# Predictions of a model fitted to DFT for materials that may not exist

| compound | space group | functional | result |
|---|---|---|---|
| Na$_2$Cu(PO$_4$)F | P2$_1$/c | ML-r2SCAN+U | saturation magnetization 0.022 T |
| Tb2Fe12P7 | P63mc | ML-DFT (r2SCAN) | ρλ product along the least favorable axis 70 ×10⁻¹⁶ Ω m² |
| PdAg$_2$Zn$_6$ | Fmmm | ML-DFT (r2SCAN) | interband ε$_2$ at 5 eV 4.13 |
| ordered YSe$_{0.5}$S$_{0.5}$ | R3m | ML-DFT (r2SCAN) | optical dielectric constant (imaginary part, 633 nm) 9.8 |
| Ti$_3$CuC | Cmcm | ML-DFT (r2SCAN) | plasma frequency along the direction where it is highest 3.34 eV |
| Cr4Sn2SbMo | I4/mmm | ML-DFT (r2SCAN) | T$_{ord}$ (mean field) 1598 K |
| Rb$_2$KAuH$_6$ | Fm$\bar{3}$m | ML-r2SCAN+SOC | valence-band spin-splitting energy 0.00 meV |
| MnTeS | F$\bar{4}$3m | ML-DFT (r2SCAN) | N(E$_F$) 0.200 per eV per atom |
| Pd$_5$Ga$_2$ | Pnma | ML-DFT (r2SCAN) | resistivity–mean free path product along the best axis 21.1 ×10⁻¹⁶ Ω m² |
| Ba5Sb2O2 | P4/mmm | ML-DFT (r2SCAN) | predicted smallest direct gap 0.63 eV |
| Y$_3$Rh$_2$Sn$_4$ | C2/m | ML-DFT (r2SCAN) | Young's modulus E 100 GPa |
| NbIn$_7$Sb$_8$ | F$\bar{4}$3m | ML-r2SCAN+rVV10 | net magnetic moment μ 0.007 μB/atom |